Surrogate-model predictions

Formula & Space group & System & Method & Remark & Result \\
\hline
4H-SiC & - & Be-Ga pair (BeC–GaSi) & ML-predicted HSE & shallow levels aren't counted & transition level above valence band (-2/-3) 2.77 eV \\
alpha-Al2O3 & R-3c & Mn on Al's site next to interstitial Li & estimated HSE & shallow levels aren't counted & transition level above valence band (+3/+2) 0.4 eV \\
α-quartz SiO$_{2}$ & - & vacancy-F pair (Vac$_{Si}$–F$_{i}$) & ML-predicted HSE & shallow levels aren't counted & transition level above valence band (0/-1) 2.59 eV \\
wurtzite ZnO & P63mc & Ag on Zn's site next to Ca on Zn's site & ML-predicted HSE & shallow levels aren't counted & transition level above valence band (+1/0) 0.24 eV \\